crystal; functional; remark; Young's modulus [GPa]
amorphous 53.6SnO2-37.2SiO2-9.3Ga2O3 (mol%); ML-r²SCAN+rVV10; a learned potential made the glass; 93
a-Si0.88Zr0.12O0.8N0.8; ML-r²SCAN+rVV10; a learned potential made the glass; 154
a-Ge0.47Si0.4Sc0.13O1.134N0.534; ML-r²SCAN+rVV10; a learned potential made the glass; 101
amorphous Pt91In9 oxide; ML-r²SCAN+rVV10; a learned potential made the glass; 82